# Machine-learning estimates for materials that may not exist

We ran ML-r²SCAN on Ti4Se2SbP (P-6m2) and found that its colour CIELAB (L*) is 72.9. We ran ML-r²SCAN on CuLa₆Pd₅ (Immm, orthorhombic) and found that its colour CIELAB (L*) is 76.9. When MgPd₄Sc₅ (P4/mmm, tetragonal) is calculated with ML-r²SCAN, the colour CIELAB (L*) is 74.0. We ran ML-r²SCAN on Zr6Ga3SiAu4 (P-6m2) and found that its colour CIELAB (L*) is 77.2. When NbPd6PtAu (I4mm) is calculated with ML-r²SCAN, the colour CIELAB (L*) is 84.7. When Ru₃SiY₂ (R3̄m, rhombohedral) is calculated with ML-r²SCAN, the colour CIELAB (L*) is 80.9. When F₄Ge₂PdSr₂Ti (Cmcm, orthorhombic) is calculated with ML-r²SCAN, the colour CIELAB (L*) is 68.8. We ran ML-r²SCAN on Dy₅Sn₂Zn₂ (P1̄, triclinic) and found that its colour CIELAB (L*) is 73.3. When CuSrTi₆ (Pnma, orthorhombic) is calculated with ML-r²SCAN, the colour CIELAB (L*) is 79.6. When Ag₆S₂Te (C2/m, monoclinic) is calculated with ML-r2SCAN+rVV10, the colour CIELAB (L*) is 64.6. When P₂STi₆ (P4/mmm, tetragonal) is calculated with ML-r²SCAN, the colour CIELAB (L*) is 78.8. We ran ML-r²SCAN on HfNiScZn (P6̄m2, hexagonal) and found that its colour CIELAB (L*) is 74.1. When Co₃Cu₉Ir₈Sc₄ (Fm3̄, cubic) is calculated with ML-r²SCAN, the colour CIELAB (L*) is 81.9. When HfZrZn2Cu2Ga2 (P-4m2) is calculated with ML-r²SCAN, the colour CIELAB (L*) is 74.2. We ran ML-r2SCAN+rVV10 on As₂SbY₄ (Cmcm, orthorhombic) and found that its colour CIELAB (L*) is 65.1. We ran ML-r²SCAN on CdFTi₃ (Pm3̄m, cubic) and found that its colour CIELAB (L*) is 79.0.